Machine-learning estimates, not calculations

[ML-HSE06] 3C-SiC (F-43m), substitutional B on the Si site paired with Pd on the C sublattice at nearest-neighbour distance: binding energy for B_Si(0) + Pd_C(+2) → B_Si–Pd_C(+2) = 2.75 eV
[ML-estimated HSE06] α-Al2O3, O_Al-Ni_i complex: association energy for O_Al(-2) + Ni_i(0) → O_Al–Ni_i(-2) = 3.65 eV
[ML-predicted HSE06] HfO2 (Pca21), Cu on Hf's site next to Ta on Hf's site: energy lowering upon pairing, Cu_Hf(-3) + Ta_Hf(-4) → Cu_Hf–Ta_Hf(-7) = -1.17 eV
[estimated HSE06] monoclinic ZrO2, In_Zr-Zn_Zr complex: complex binding energy, In_Zr(0) + Zn_Zr(0) → In_Zr–Zn_Zr(0) = 0.99 eV